ML estimates for real and hypothetical materials (not calculations).

We ran ML-r2SCAN and r2SCAN+rVV10 on NaHoGeS4 [No. 19] and found that its maximum polar-mode LO frequency ω_LO is 442 cm-1. When La3Ti4Sb4 [No. 6] is calculated with ML-DFT-r2SCAN, the maximum polar-mode LO frequency ω_LO is 251 cm-1. We ran ML-r2SCAN+rVV10 and r2SCAN on Ba2Ca2As2O [No. 139] and found that its maximum polar-mode LO frequency ω_LO is 382 cm-1. We ran ML-r2SCAN and r2SCAN+rVV10 on K4SnTePt2S8 [No. 5] and found that its maximum polar-mode LO frequency ω_LO is 378 cm-1. We ran ML-r2SCAN+rVV10 and r2SCAN on Li3PbCl5 [No. 62] and found that its maximum polar-mode LO frequency ω_LO is 384 cm-1. We ran ML-r2SCAN and r2SCAN+rVV10 on Rb3SbS4 [No. 161] and found that its maximum polar-mode LO frequency ω_LO is 375 cm-1. When AgBi3Se5 [No. 12] is calculated with ML-DFT-r2SCAN, the maximum polar-mode LO frequency ω_LO is 184 cm-1. When BaSbS2Cl [No. 12] is calculated with ML-r2SCAN+rVV10 and PBEsol+U, the maximum polar-mode LO frequency ω_LO is 346 cm-1. We ran ML-DFT-r2SCAN on BaTaSbO6 [No. 149] and found that its maximum polar-mode LO frequency ω_LO is 713 cm-1. When RbNaNbCu3TeSe4 [Cc] is calculated with ML-DFT-r2SCAN, the maximum polar-mode LO frequency ω_LO is 329 cm-1. When Cs2PdSb2 [No. 63] is calculated with ML-r2SCAN+rVV10 and r2SCAN, the maximum polar-mode LO frequency ω_LO is 213 cm-1. When Bi4Te5O [No. 8] is calculated with ML-r2SCAN+rVV10 and r2SCAN, the maximum polar-mode LO frequency ω_LO is 389 cm-1.